A fitted model's guesses for materials that may not exist (not calculations).

## Pb5O4 (space group P4/nmm)
ML-HSE results
estimated bandgap energy: 0.00 eV

## monoclinic Cs₆Rb₃In₂GaSb₆ (space group C2/c)
ML-HSE results
estimated bandgap energy: 1.29 eV